At the ML-r2SCAN level, N in W at 600 K shows a grain boundary segregation free energy of -2.84 eV.
At the ML-r²SCAN+D3 level, As₁₉S₈₁ glass (at.%) (remark: a learned potential made the glass) shows a per-atom formation energy of 0.02 eV per atom.
According to ML-r²SCAN with HSE06 band edges, Al substituting for Si (AlSi) in Fe₂TiSi [Fm3̄m] (remark: further charges may be stable) has a (+/0) charge transition level above the VBM of 0.12 eV.
At the ML-r2SCAN level, the (11̄0) Ca₆Ga₁₂Sb₇P₉ surface [P1] shows a VBM depth below vacuum of 4.44 eV.
According to an ML model of a dielectric-dependent hybrid + spin-orbit coupling, BaHf0.75Ti0.25O3/SrZrO3 on BiInO3(001) (remark: this method failed a lab check) has a conduction band offset (SrZrO₃ relative to BaHf₀.₇₅Ti₀.₂₅O₃) of 1.14 eV.
According to ML-r²SCAN+rVV10, monolayer α-In2Se3 (octahedral In down) on Pd(111) has an unrelaxed W_sep of 1.64 J/m^2.
According to ML-r2SCAN, a dilute Ni solute in Zr [P63/mmc] has a ΔH_sol (elemental solute reference) of 0.60 eV.
At the ML-r²SCAN with HSE06's shift level, Hf₀.₇₅Si₀.₂₅O₀.₈₉₈N₀.₇₃₅ glass (remark: a learned potential made the glass; this method failed a lab check) shows a predicted optical band gap (Tauc) of 3.62 eV.
According to ML-r2SCAN, the (001) BaMgCaH₄Cl₂ surface [I4mm] has a surface energy of 0.25 J/m^2.
At the ML-r2SCAN level, the (011̄2) dolomite-type MgSn(BO₃)₂ surface shows a VBM depth below vacuum of 8.09 eV.
According to ML-r²SCAN+rVV10 with HSE06 band edges, ML WSi₂N₄ contacted by PdBi₂ (remark: this method failed a lab check) has an n-type Schottky barrier of 0.69 eV.
According to ML-HSE06, NiMn₅S₈ [F4̄3m] has a predicted band-gap energy of 0.00 eV.
According to ML-r2SCAN, MoTc₄Si₃ [C2/m] has a shear modulus of elasticity of 115 GPa.
According to ML-PBE0, Ca₃Cr₂O₆ [I4/mmm] has an optical permittivity ε_opt of 4.10.
At the ML model of a learned potential level, Ta₁₈S₈₂ glass (at.%) shows a ρ of 3.32 g/cm^3.
At the ML-r²SCAN+rVV10 with HSE06 band edges level, HfW₂ (110)/ScAl₃N₄ (010) [wurtzite (11-20)], fit 2 (remark: this method failed a lab check) shows an n-type Schottky barrier of 2.05 eV.
At the ML-r²SCAN+rVV10 level, the interface between Ru (0001) and CoSi (110) (remark: this method failed a lab check) shows an interface separation energy of 4.27 J/m^2.
At the ML-r²SCAN with HSE06 band edges level, ZrNi2Si2 on CdTe(110) (remark: this method failed a lab check) shows an n-type Schottky barrier of 0.14 eV.
According to ML-RPBE, the (112) surface of TaRhNb6 [P4/mmm] has a RPBE adsorption energy of O of -2.26 eV.
According to ML-r2SCAN, Fe₄Ti₄₁ [F4̄3m] has a ΔHf of 0.01 eV per atom.
According to ML-r2SCAN, In₂Nb₃Cl₉ [C2/m] has a valence-band hole effective mass of 2.42 m0.
At the ML-RPBE level, the (010) ThBi surface [Cmcm] shows a RPBE adsorption energy of N of -2.57 eV.
At the ML-r2SCAN level, the (113) surface of Ca6AgIn2 [P42/mnm] shows a WF of 3.04 eV.
At the ML-r2SCAN level, the Zr/InGaP₂ (001) contact shows an interfacial energy of -2.30 J/m^2.